Within ML-r2SCAN with HSE06 band edges, substitutional copper on the lead site (Cu_Pb) in triclinic Ca₂I₂O₄PbSi (P1̄) (in the growth that favours it most) (remark: further charges may be stable) is found to have a defect formation energy with EF halfway between the VBM and CBM of 1.1 eV.
RuCdTeO₆ (2L) was studied in ML-r2SCAN+rVV10 (remark: this method failed a lab check), where its work of separation W_sep equals 0.48 J m-2.
tetragonal Zr₅PdZn₄ intermetallic (P4/mmm) was studied in ML-r2SCAN meta-GGA, where its heat of formation equals -0.4 eV atom⁻¹.
Within ML-r2SCAN+rVV10 with HSE06 band edges, Cd(0001) on Li₂O(111) is found to have an electron injection barrier of 4.7 eV.
monoclinic AsGePSr₂ (P2₁/m) was studied in ML-HSE06 hybrid DFT, where its estimated band gap equals 0.0 eV.
Within ML-r2SCAN+U, monoclinic HgO₇S₂ (P2₁/c) is found to have a modulus of rigidity (G) of 10 GPa.
Within ML-RPBE, the monoclinic calcium thulium gallium antimonide Ca₂Tm₅Ga₂Sb₅(201) surface (C2/m) is found to have a nitrogen adsorption energy calculated with the RPBE functional of -0.7 eV.
Within ML-r2SCAN meta-GGA, orthorhombic calcium chromium nitride Ca₅CrN₅ (Pbcm) (remark: without LO-TO splitting) is found to have a top zone-centre optical mode of 820 1/cm.
Within ML-r2SCAN+rVV10, amorphous Si₁₉.₈Ta₁₆.₂O₃₁.₃N₃₂.₆ (remark: a learned potential made the glass) is found to have a material density of 5.9 g/cm^3.
The (331) face of cubic TiTaZn₂ intermetallic (Fm3̄m) was studied in ML-DFT (PBEsol), where its specific surface energy equals 2.2 J m-2.
monoclinic C₆H₁₂N₂O₆P₂Zn₂ (P2₁/c) (at 300 K) was studied in ML-r2SCAN meta-GGA, where its isotope-pure lattice thermal conductivity (LTC) equals 1.6 W/(m·K).
Within ML-r2SCAN meta-GGA, hexagonal Ti₂TaPd intermetallic (P6₃/mmc) (remark: without LO-TO splitting) is found to have a top zone-centre optical mode of 276 1/cm.